ML estimates for known or invented materials (not calculations):

- CuNiSnSe4 in Imma: ML-DFT (r2SCAN) predicted band gap 0.00 eV
- strontium tungsten oxide SrW₂O₆ in #123: ML-DFT (r2SCAN) predicted band gap 0.00 eV
- MgRu₂Sn intermetallic in #225: ML-DFT (r2SCAN) predicted band gap 0.00 eV
- La₇Ga₉Cu₆Pd₁₂ intermetallic in #143: ML-DFT (r2SCAN) predicted band gap 0.00 eV
- Nb₂Pt intermetallic in #136: ML-DFT (r2SCAN) predicted band gap 0.00 eV
- Na₁₂Li₃BeSn₄ intermetallic in #164: ML-DFT (r2SCAN) predicted band gap 0.00 eV
- AlO(OH) (aluminum oxyhydroxide) in #62: ML-DFT (r2SCAN) predicted band gap 6.85 eV
- Ca₂As₂Te in #139: ML-r²SCAN+rVV10 predicted band gap 0.00 eV